formula & space group & theory & hydrostatic bulk modulus [GPa] \\
\hline
CeBiO$_{3}$ & No. 62 & ML-r²SCAN+U & 96 \\
AlSc$_{3}$C & No. 221 & ML-r2SCAN & 105 \\
Sr$_{5}$Sb$_{4}$ & No. 12 & ML-r2SCAN & 33 \\
LuPdSn & P-6m2 & ML-r2SCAN & 100 \\
Y$_{6}$La$_{3}$Sr$_{9}$Se$_{20}$ & No. 59 & ML-r²SCAN+rVV10 & 57 \\
Ti$_{3}$Lu$_{2}$YGdO$_{12}$ & No. 2 & ML-r2SCAN & 173 \\
Ga3Zn2(TiN)2N & I4/mmm & ML-r2SCAN & 129 \\
Ta$_{5}$Y$_{2}$Pr$_{3}$O$_{20}$ & No. 36 & ML-r2SCAN & 162 \\
RuP & No. 12 & ML-r²SCAN+rVV10 & 209 \\
W$_{2}$Nb$_{5}$Zr$_{2}$C$_{7}$ & No. 12 & ML-r2SCAN & 259 \\
ScZnGeAl & Pmmm & ML-r2SCAN & 90 \\
Ga$_{3}$TaZr$_{4}$ & No. 140 & ML-r2SCAN & 126 \\